Within ML-DFT (r2SCAN), SrZr2Pt2 (P6/mmm) is found to have an elastic tensor component C44 of 32.8 GPa.
Ga5Ni15Sb3O2 (P-6m2) was studied in ML-DFT (r2SCAN), where its imaginary part of the dielectric constant due to interband transitions at 2 eV equals 15.6.